Machine-learning estimates, not calculations

estimated r2SCAN+rVV10 predicts that NbSe$_2$(0001) [P6$_3$/mmc] on top of SnSe(010) [Cmcm] (remark: this method failed a lab check: work of separation) has an interface separation energy of 0.5 J m⁻².